Estimates for ideal, clean interfaces

According to ML-estimated r²SCAN+rVV10, the W (111) (Pm-3n)/orthorhombic Sr₂PdO₃ (001) interface (remark: this method failed a lab check: work of separation) has a work of separation of 2.31 J/m².
According to ML-estimated r²SCAN+rVV10, the tetragonal GdVO₄ (100)/tetragonal ZrO₂ (101) interface has a work of separation of 1.42 J/m².
According to ML-estimated r²SCAN+rVV10, the hexagonal VP (10-10)/cubic ZrO₂ (111) interface (remark: this method failed a lab check: work of separation) has a work of separation of 0.78 J/m².
According to ML-estimated r²SCAN+rVV10, the cubic TiC (100)/cubic FeSi (100) interface (remark: this method failed a lab check: work of separation) has a work of separation of 3.9 J/m².
According to ML-estimated r²SCAN+rVV10, the orthorhombic BaMgF₄ (010)/cubic ZnSe (100) interface has a work of separation of 0.45 J/m².
At the ML-estimated r²SCAN+rVV10 level, the tetragonal In (101)/tetragonal SeO₂ (100) interface (remark: this method failed a lab check: work of separation) shows a work of separation of 0.52 J/m².
According to ML-estimated r²SCAN+rVV10, the Zn (0001)–Ti-terminated Ti₂SnC (0001) interface (remark: this method has passed no lab check, and failed one on pairs that react) has a work of separation of 3.3 J/m².
According to ML-estimated r²SCAN+rVV10, the trigonal SrMg₂Sb₂ (0001)/trigonal MgBr₂ (0001) interface has a work of separation of 0.24 J/m².
According to ML-estimated r²SCAN+rVV10, the cubic HfIr₃ (100)/cubic LiGa (100) interface has a work of separation of 4.03 J/m².
At the ML-estimated r²SCAN+rVV10 level, the Al (111)–RuO₂ (101) interface (remark: this method has passed no lab check, and failed one on pairs that react) shows a work of separation of 3.82 J/m².
At the ML-estimated r²SCAN+rVV10 level, Ag(001) on Ti-ended Ti5Si3(10−11) (Mn5Si3 structure) (remark: this method has passed no lab check, and failed one on pairs that react) shows a work of separation of 2.67 J/m².
At the ML-estimated r²SCAN+rVV10 level, P-3m1 Nd2O2S(0001) on Ibam Ba2ZnAs2(110) shows a work of separation of 0.44 J/m².
At the ML-estimated r²SCAN+rVV10 level, Immm Ti3B4(001) on Fm-3m SnTe(110) (remark: this method failed a lab check: work of separation) shows a work of separation of 1.84 J/m².
At the ML-estimated r²SCAN+rVV10 level, the orthorhombic GaO₂H (100)/cubic KBr (100) interface shows a work of separation of 0.4 J/m².
At the ML-estimated r²SCAN+rVV10 level, the monoclinic Ta₂Se₃ (10-1)/trigonal NiTe₂ (0001) interface shows a work of separation of 0.41 J/m².
According to ML-estimated r²SCAN+rVV10, the orthorhombic Ru₅Si₃ (110)/monoclinic ZrTe₃ (10-1) interface has a work of separation of 2.39 J/m².
According to ML-estimated r²SCAN+rVV10, the cubic NiMnSb (100)/cubic CaF₂ (110) interface (remark: this method failed a lab check: work of separation) has a work of separation of 0.74 J/m².
According to ML-estimated r²SCAN+rVV10, the hexagonal WC (10-10)/hexagonal ZnO (11-20) interface (remark: this method failed a lab check: work of separation) has a work of separation of 1.39 J/m².
According to ML-estimated r²SCAN+rVV10, the cubic PbSe (100)/tetragonal BaHBr (001) interface has a work of separation of 0.51 J/m².
At the ML-estimated r²SCAN+rVV10 level, the trigonal MgAl₂C₂ (0001)/tetragonal Bi₂O₂Se (101) interface shows a work of separation of 1.04 J/m².
At the ML-estimated r²SCAN+rVV10 level, the cubic HoRh (111)/TiSi₂ (001) (Fddd) interface shows a work of separation of 3.8 J/m².
According to ML-estimated r²SCAN+rVV10, the cubic Mo₃Si (111)/cubic YZn (111) interface has a work of separation of 3.21 J/m².
According to ML-estimated r²SCAN+rVV10, the tetragonal NbAs (001)/tetragonal TlInTe₂ (110) interface (remark: this method failed a lab check: work of separation) has a work of separation of 2.44 J/m².
At the ML-estimated r²SCAN+rVV10 level, Pm-3m LaCd(100) on I4/mmm TiAl3(112) shows a work of separation of 2.14 J/m².
According to ML-estimated r²SCAN+rVV10, the hexagonal Hf (10-11)/hexagonal Tb (0001) interface has a work of separation of 2.87 J/m².
According to ML-estimated r²SCAN+rVV10, the tetragonal Ba₃In₂O₆ (001)/tetragonal MgGeAs₂ (001) interface has a work of separation of 1.23 J/m².
At the ML-estimated r²SCAN+rVV10 level, the tetragonal In (101)/hexagonal Hf (10-11) interface shows a work of separation of 2.89 J/m².
At the ML-estimated r²SCAN+rVV10 level, the W (100) (Im-3m)/tetragonal CuMnAs (100) interface shows a work of separation of 3.9 J/m².
According to ML-estimated r²SCAN+rVV10, R-3m As(0001) on P-1 Te3SeO8(001) (remark: this method failed a lab check: work of separation) has a work of separation of 0.19 J/m².
According to ML-estimated r²SCAN+rVV10, the orthorhombic IrSi (011)/cubic Al (100) interface has a work of separation of 2.66 J/m².
At the ML-estimated r²SCAN+rVV10 level, the cubic HfB₁₂ (100)/cubic AlP (100) interface (remark: this method failed a lab check: work of separation) shows a work of separation of 2.48 J/m².
At the ML-estimated r²SCAN+rVV10 level, the rhombohedral PdCoO₂ (01-12)/cubic TmTl (100) interface shows a work of separation of 3.92 J/m².